Learned estimates of DFT results for materials that may not exist (not simulated directly).

When Ga3 Hg4 La1 Li1 Sn3 (P6̄, No. 174) is calculated with ML-r2SCAN, the modulus of rigidity (G) is 14.7 GPa.